The following values are all machine-learning estimates of the named functional's results, rather than calculations or measurements. Some random noise has been added.

Here the complex binding energy (energy released on pairing) for neutral defects for Bi_C–Co_i in zincblende SiC is given by surrogate HSE06 hybrid DFT as -0.1 eV.
If you need the segregation energy per atom (most stable interface position minus a position inside the semiconductor) for the As-on-Si substitution at the interface of Ni<sub>2</sub>B (relaxed from COD 1511265) on Si(111) (remark: an idealized interface), surrogate r2SCAN meta-GGA gives -1.0 eV.
In the case of the Co_{Si}–Ruᵢ complex in zinc-blende SiGe (F-43m, No. 216, ordered alloy structure), the binding energy E_b (positive = bound) for neutral pair from neutral constituents from surrogate HSE06 hybrid DFT is 1.61 eV.
Checked the surrogate HSE06 hybrid DFT binding energy (positive = bound) for neutral defects for Hfᵢ-In_Si in silicon-I and got 1.43 eV.
What does surrogate HSE06 hybrid DFT give for the binding energy of the complex (positive if bound) for neutral defects of a Si-site vacancy adjacent to a Co interstitial defect in zinc blende Si0.5Ge0.5 (an ordered alloy)? 2.85 eV.
Method: surrogate r²SCAN+rVV10; property: work of separation (relaxed separated slabs minus the joined interface, per unit area, with the impurity on its preferred side); structure: Ga(010) deposited over Cl at a dose of 1.1e15 cm^-2 on MgF<sub>2</sub>(110) (rutile type) (remark: this method failed a lab check: a work of adhesion's change between two substrates); value: 0.5 J m-2.
For H at an interstitial site attached to a complex of one vacancy and one Bi on adjoining lattice sites in diamond cubic Si (Fd-3m) (remark: all defects neutral), surrogate HSE06 hybrid DFT gives the stepwise interstitial binding energy as 2.3 eV.
For substitutional C neighboring substitutional Cd in silicon, surrogate HSE06 hybrid DFT gives the binding energy (positive if they attract) (between neutral defects) as 0.69 eV.
[surrogate HSE06 hybrid DFT] The total cluster binding energy for a vacancy whose nearest neighbours include one Be and one Sb in diamond-cubic Ge (remark: all defects neutral) is about 2.5 eV.
